Machine-learning estimates, not calculations

* I4/mmm SrO2(001) on Pm-3m KTaO3(100): ML-predicted r2SCAN+rVV10 interfacial work of separation 0.37 J/m2